According to ML-r²SCAN, YScCuAg [P4mm] has an intraband plasma frequency of 4.61 eV.